cubic AlP(110) grown on tetragonal CuInS2(110), lattice match 2; ML-r2SCAN+rVV10 with HSE06 band edges; valence offset (film less substrate): -0.36 eV
orthorhombic BaMgF4(010) grown on cubic BeSe(110), lattice match 2; ML-r2SCAN+rVV10 with HSE06 band edges; valence offset (film less substrate): -5.28 eV
P3121 Te(10-10) on P-3m1 Ge2As2Te5(0001); ML-r2SCAN+rVV10 with HSE06 band edges; valence offset (film less substrate): 0.09 eV
monoclinic LaNbO4(22-1) grown on tetragonal ZnGa2S4(100), lattice match 2; ML-r2SCAN+rVV10 with HSE06 band edges; valence offset (film less substrate): -1.30 eV